Calculated results with some random noise added

Crystal	Space group	Case	Theory	Remark	Result
corundum (Al2O3)	-	Ga_{Al}–La_{Al} pair	approximate DFT-HSE06	-	E(2+/+) - E_VBM 0.58 eV
4H-SiC	P63mc	Ti on Si's site next to interstitial N	approximate DFT-HSE06	Ti_Si–N_i can rearrange into a lower defect	E(+/0) - E_VBM 0.77 eV
Hf1 O4 Zr1	Pc, monoclinic	N_{O}–V_{O} pair, an ordered alloy	approximate DFT-HSE06	N_O–v_O(+5) may not be converged; a level of N_O–v_O may be missing	E(5+/3+) - E_VBM 0.96 eV
monoclinic HfO2	P21/c	Ca on Hf's site next to S on O's site	approximate DFT-HSE06	the host may rearrange around Ca_Hf–S_O(+6); Ca_Hf–S_O(+6) may not be converged; Ca_Hf–S_O(+4) may not be converged	E(6+/4+) - E_VBM 0.37 eV
low quartz (SiO2)	-	C_{Si}–H_{i} pair	approximate DFT-HSE06	-	E(+/−) - E_VBM 5.16 eV
m-ZrO2	-	Cl_{O}–Hf_{Zr} pair	approximate DFT-HSE06	Cl_O–Hf_Zr(+3) has rearranged away from the named sites; the host may rearrange around Cl_O–Hf_Zr(+3)	E(3+/+) - E_VBM 0.3 eV
wurtzite GaN	P63mc	Mn on Ga's site next to P on N's site	approximate DFT-HSE06	-	E(+/0) - E_VBM 1.03 eV
wurtzite AlN	-	Sn_{Al} defect	approximate DFT-HSE06	-	E(+/−) - E_VBM 4.76 eV